Estimated by a model fitted to DFT

Within ML-r²SCAN+rVV10, tetragonal MnF2(100) grown on orthorhombic BeSiN2(010) is found to have a work of separation of 1.47 J/m^2.
stannite Ag2ZnSnS4(110) grown on orthorhombic CuSbS2(001) was studied in ML-r²SCAN+rVV10, where its work of separation equals 0.64 J/m^2.
orthorhombic Pd7Se4(010) grown on β-PbF2(110) was studied in ML-r²SCAN+rVV10 (remark: this method failed a lab check: work of separation), where its work of separation equals 0.61 J/m^2.
Within ML-r²SCAN+rVV10, hexagonal WN(10-12) grown on cubic BP(100) (remark: this method failed a lab check: work of separation) is found to have a work of separation of 3.98 J/m^2.
Within ML-r²SCAN+rVV10, wurtzite-stannite Cu2MgSiSe4(010) grown on tetragonal AgGaS2(101) is found to have a work of separation of 0.38 J/m^2.
tetragonal W2B(001) grown on tetragonal FePt(001) was studied in ML-r²SCAN+rVV10, where its work of separation equals 6.6 J/m^2.
hexagonal NiSb(0001) grown on rhombohedral ZrCl2(0001) was studied in ML-r²SCAN+rVV10 (remark: this method failed a lab check: work of separation), where its work of separation equals 0.56 J/m^2.
hexagonal NbN(10-10) grown on tetragonal SrNb4O6(001) was studied in ML-r²SCAN+rVV10, where its work of separation equals 2.07 J/m^2.
P6/mmm CoSn(0001) on Fm-3m Na2S(111) was studied in ML-r²SCAN+rVV10 (remark: this method failed a lab check: work of separation), where its work of separation equals 0.5 J/m^2.
NiAl(110) on CdF2(110) (fluorite structure) was studied in ML-r²SCAN+rVV10 (remark: this method failed a lab check: a work of adhesion's change between two substrates), where its work of separation equals 1.42 J/m^2.
Within ML-r²SCAN+rVV10, Fm-3m Co2MnGe(111) on Fm-3m Al(111) is found to have a work of separation of 4.19 J/m^2.
a Hf(0001)/InTaO4(010) stack was studied in ML-r²SCAN+rVV10 (remark: this method failed a lab check: a work of adhesion's change between two substrates), where its work of separation equals 3.33 J/m^2.
Within ML-r²SCAN+rVV10, antiperovskite Ti3AlN(110) grown on Chevrel-phase Mo3Te4(01-12) is found to have a work of separation of 2.33 J/m^2.
P63/mcm Hf5Si3(10-10) on C2/m Ni3Sn4(100) was studied in ML-r²SCAN+rVV10, where its work of separation equals 3.96 J/m^2.
cubic VN(100) grown on marcasite-type NiSb2(101) was studied in ML-r²SCAN+rVV10, where its work of separation equals 1.16 J/m^2.
Within ML-r²SCAN+rVV10, L12 ScRh3(111) grown on trigonal AlPO4(0001) (remark: this method failed a lab check: work of separation) is found to have a work of separation of 1.86 J/m^2.
orthorhombic CrB(010) grown on cubic TbHg(100) was studied in ML-r²SCAN+rVV10, where its work of separation equals 3.84 J/m^2.
Pm-3m Sc3InN(111) on Fm-3m KCl(110) was studied in ML-r²SCAN+rVV10 (remark: this method failed a lab check: work of separation), where its work of separation equals 0.82 J/m^2.
Within ML-r²SCAN+rVV10, P3121 GeO2(10-10) on P-3m1 ZrSe2(0001) is found to have a work of separation of 0.76 J/m^2.
cubic NdSe(100) grown on cubic Fe(110) was studied in ML-r²SCAN+rVV10, where its work of separation equals 2.17 J/m^2.
fcc Co(111) grown on tetragonal Hf2Si(101) was studied in ML-r²SCAN+rVV10, where its work of separation equals 3.76 J/m^2.
A15 Nb3Au(100) grown on cubic ZrRu(100) was studied in ML-r²SCAN+rVV10, where its work of separation equals 4.91 J/m^2.
fcc Pt(110) grown on NaTl-type LiGa(111) was studied in ML-r²SCAN+rVV10, where its work of separation equals 3.85 J/m^2.
tetragonal BaO2(001) grown on tetragonal CaHCl(001) was studied in ML-r²SCAN+rVV10, where its work of separation equals 0.46 J/m^2.